Surrogate-model predictions

compound; symmetry; case; functional; result
4H-SiC; -; interstitial Ni atom next to Si-site vanadium; ML-predicted DFT-HSE06; binding energy (positive if they attract) (vanadium_Si(+1) + Ni_i(+1) → vanadium_Si–Ni_i(+2)) 0.15 eV
monoclinic HfO2; P2_1/c; La-Cd pair (La_Hf–Cd_Hf); ML-estimated DFT-HSE06; binding energy (positive if they attract) (Fermi level at the host's own trapped hole's level) 0.62 eV
tetragonal ZrO2; P4_2/nmc; diffusion of O-site C via O vacancies, tetragonal, charge state -2; ML-estimated DFT-r2SCAN; migration barrier 2.58 eV